Estimates for ideal, clean interfaces

Formula  Method  Remark  Interfacial work of separation [J/m2]
hexagonal Hf2S(0001)/tetragonal Co2B(101) interface  surrogate r2SCAN+rVV10  -  4.95
cubic LiI(100)/rhombohedral SrNiF6(11-20) interface  surrogate r2SCAN+rVV10  -  0.73
Pnnm Zr2Se(110) on I4/mmm SrO2(001)  surrogate r2SCAN+rVV10  this method failed a lab check: work of separation  5.79
Fm-3m Pt(111) on Pnma NdBO3(101)  surrogate r2SCAN+rVV10  this method failed a lab check: work of separation  1.01
cubic YSb(100)/hexagonal La(0001) interface  surrogate r2SCAN+rVV10  -  1.57
P4/ncc Sr3SiO5(101) on P4/nmm BaHI(001)  surrogate r2SCAN+rVV10  -  0.55
cubic Laves phase YPt2(111)/cubic Co2MnSi(111) interface  surrogate r2SCAN+rVV10  -  3.7
orthorhombic ScGe2(021)/cubic InP(110) interface  surrogate r2SCAN+rVV10  this method failed a lab check: work of separation  1.15
I4/mmm TaNi2(001) on Pmn21 Cu2ZnSiS4(110)  surrogate r2SCAN+rVV10  this method failed a lab check: work of separation  2.05
Ga(010) on a TiO2-terminated SrTiO3(001) substrate  surrogate r2SCAN+rVV10  this method failed a lab check: a work of adhesion's change between two substrates  0.78
rhombohedral PdCoO2(01-15)/hexagonal NbN(10-10) interface  surrogate r2SCAN+rVV10  -  2.06
orthorhombic Mo2C(101)/orthorhombic K2PtS2(011) interface  surrogate r2SCAN+rVV10  this method failed a lab check: work of separation  1.18
β-Ta2N(11-2-1)/NaCl-type ErAs(100) interface  surrogate r2SCAN+rVV10  -  2.28
orthorhombic Ru5Si3(010)/cubic V3Ge(110) interface  surrogate r2SCAN+rVV10  -  6.23
hexagonal Re(0001)/rhombohedral CuAlO2(01-12) interface  surrogate r2SCAN+rVV10  this method failed a lab check: work of separation  1.51
orthorhombic ZnAs(010)/orthorhombic LaGaO3(100) interface  surrogate r2SCAN+rVV10  -  1.08
Fm-3m VH2(111) on Pm-3m Cu3Au(111)  surrogate r2SCAN+rVV10  -  2.25
orthorhombic BaAg2(112)/SiC(110) (F-43m) interface  surrogate r2SCAN+rVV10  this method failed a lab check: work of separation  1.88
Ru(0001) on Al-ended Ta2AlC(0001) (211 MAX structure)  surrogate r2SCAN+rVV10  this method has passed no lab check, and failed one on pairs that react  4.69
tetragonal Co2B(110)/cubic Li2Se(111) interface  surrogate r2SCAN+rVV10  this method failed a lab check: work of separation  1.73
tetragonal ZnCN2(100)/orthorhombic RuAs2(010) interface  surrogate r2SCAN+rVV10  -  0.67
Fd-3m YRh2(110) on P6/mmm ZrB2(10-11)  surrogate r2SCAN+rVV10  -  3.99
orthorhombic K2SO4(100)/cubic GaAs(110) interface  surrogate r2SCAN+rVV10  -  0.33
Ir(111) on a B-terminated AlB2(0001) substrate  surrogate r2SCAN+rVV10  this method has passed no lab check, and failed one on pairs that react  3.72
Ce(001) on a LiTaO3(11−20) substrate  surrogate r2SCAN+rVV10  this method failed a lab check: a work of adhesion's change between two substrates  1.98
cubic YPd3(110)/cubic VN(100) interface  surrogate r2SCAN+rVV10  -  2.27
cubic BP(110)/cubic CdTe(100) interface  surrogate r2SCAN+rVV10  -  0.39
CoAl(110) on a B-terminated TiB2(0001) substrate  surrogate r2SCAN+rVV10  this method has passed no lab check, and failed one on pairs that react  4.61
P63/mmc Ru(0001) on I41md NbAs(001)  surrogate r2SCAN+rVV10  -  5.3
cubic MgAu(111)/tetragonal Ga2Te5(100) interface  surrogate r2SCAN+rVV10  this method failed a lab check: work of separation  1.01
hexagonal MoN(10-11)/hexagonal Cr2AlC(0001) interface  surrogate r2SCAN+rVV10  -  4.5
P213 PtAl(100) on P21/c Pd7Se2(10-1)  surrogate r2SCAN+rVV10  -  2.96